Estimates for ideal, clean interfaces

estimated r2SCAN+rVV10 run on t-HfO2(001)/spinel ZnCr2O4(100) junction finished: work of separation = 2.12 J m-2
estimated r2SCAN+rVV10 run on NaCl(110) (rock salt structure) with a CoAl(110) overlayer (remark: this method failed a lab check: a work of adhesion's change between two substrates) finished: work of separation = 0.47 J m-2
estimated r2SCAN+rVV10 run on hexagonal V2AlC(0001)/orthorhombic TiGe2(010) junction finished: work of separation = 4.18 J m-2
estimated r2SCAN+rVV10 run on cubic LaH2(111)/monoclinic LaNbO4(22-1) junction (remark: this method failed a lab check: work of separation) finished: work of separation = 1.54 J m-2
estimated r2SCAN+rVV10 run on Fm-3m PtIn2(111) on R-3m RbDyO2(10-14) (remark: this method failed a lab check: work of separation) finished: work of separation = 0.77 J m-2
estimated r2SCAN+rVV10 run on cubic Co2MnSi(110)/α-Ti3SiC2(0001) junction finished: work of separation = 4.61 J m-2
estimated r2SCAN+rVV10 run on cubic PrN(100)/tetragonal Cu2ZnSnSe4(001) junction finished: work of separation = 1.31 J m-2
estimated r2SCAN+rVV10 run on cubic Mo3Ga(110)/monoclinic HfS3(001) junction (remark: this method failed a lab check: work of separation) finished: work of separation = 2.82 J m-2